Machine-learning estimates, not calculations

When a hexagonal BN(0001)/trigonal CaCd$_{2}$As$_{2}$(0001) stack is calculated with ML-estimated r2SCAN+rVV10, the W$_{sep}$ is 0.34 J m-2.
We ran ML-estimated r2SCAN+rVV10 on Pnma PtSi(100) on P63/m Ti3Se4(11-20) and found that its W$_{sep}$ is 1.2 J m-2.
We ran ML-estimated r2SCAN+rVV10 on the interface between NiAl(110) and A-type sesquioxide-type La$_{2}$O$_{3}$(0001) (remark: this method failed a lab check: a work of adhesion's change between two substrates) and found that its W$_{sep}$ is 1.07 J m-2.
When a tetragonal FePt(001)/D03 LaMg$_{3}$(100) stack is calculated with ML-estimated r2SCAN+rVV10, the W$_{sep}$ is 3.17 J m-2.
We ran ML-estimated r2SCAN+rVV10 on a hcp Lu(10-11)/cubic InAs(110) stack (remark: this method failed a lab check: work of separation) and found that its W$_{sep}$ is 2.32 J m-2.
When the interface between Ag(001) and GeO$_{2}$(0001) (quartz type) is calculated with ML-estimated r2SCAN+rVV10 (remark: this method failed a lab check: a work of adhesion's change between two substrates), the W$_{sep}$ is 0.48 J m-2.
When a cubic Ir(111)/orthorhombic Nb$_{2}$C(201) stack is calculated with ML-estimated r2SCAN+rVV10, the W$_{sep}$ is 4.91 J m-2.
We ran ML-estimated r2SCAN+rVV10 on a bcc Mo(110)/cubic SrMg(100) stack and found that its W$_{sep}$ is 2.26 J m-2.
We ran ML-estimated r2SCAN+rVV10 on a cubic LaCd(100)/tetragonal TiSb$_{2}$(101) stack and found that its W$_{sep}$ is 2.22 J m-2.
We ran ML-estimated r2SCAN+rVV10 on a cubic LuMg(100)/orthorhombic Sr$_{3}$Sn$_{2}$O$_{7}$(100) stack (remark: this method failed a lab check: work of separation) and found that its W$_{sep}$ is 1.71 J m-2.
When a rutile IrO$_{2}$(101)/trigonal MgBe$_{2}$N$_{2}$(10-11) stack is calculated with ML-estimated r2SCAN+rVV10 (remark: this method failed a lab check: work of separation), the W$_{sep}$ is 1.61 J m-2.
When a tetragonal CoGa$_{3}$(100)/orthorhombic BaCeO$_{3}$(010) stack is calculated with ML-estimated r2SCAN+rVV10 (remark: this method failed a lab check: work of separation), the W$_{sep}$ is 1.42 J m-2.
When an antiperovskite Ti$_{3}$InN(111)/α-Ti$_{3}$AlC$_{2}$(0001) stack is calculated with ML-estimated r2SCAN+rVV10, the W$_{sep}$ is 4.65 J m-2.
When the interface between Zr(0001) and Pt-terminated delafossite-type PtCoO$_{2}$(0001) is calculated with ML-estimated r2SCAN+rVV10 (remark: this method has passed no lab check, and failed one on pairs that react), the W$_{sep}$ is 6.91 J m-2.
When the interface between Sc(0001) and rock salt-type NbN(110) is calculated with ML-estimated r2SCAN+rVV10 (remark: this method has passed no lab check, and failed one on pairs that react), the W$_{sep}$ is 4.15 J m-2.
When a tetragonal Ti$_{2}$N(111)/hexagonal AuSn(10-10) stack is calculated with ML-estimated r2SCAN+rVV10, the W$_{sep}$ is 2.69 J m-2.